compound; functional; remark; low-frequency dielectric constant
amorphous Sb37Hf16Se47; ML-r²SCAN; a learned potential made the glass; 27.2
amorphous Al57B20Ba14Si9 oxide; ML-r²SCAN; a learned potential made the glass; 7.7
amorphous InO1.225N0.183; ML-r²SCAN; a learned potential made the glass; 17.1
amorphous La66B20Zr14 oxide; ML-r²SCAN; a learned potential made the glass; 22.4
amorphous Si20Sn64Sb16; ML-r²SCAN; a learned potential made the glass; 26.1
amorphous B0.93Al0.07O1.036N0.309; ML-r²SCAN; a learned potential made the glass; 4.14
amorphous 93SiO2–7SnO2 (mol%); ML-r²SCAN; a learned potential made the glass; 4.17
amorphous 47.1Al2O3–38.2HfO2–14.7SiO2 (mol%); ML-r²SCAN; a learned potential made the glass; 10.6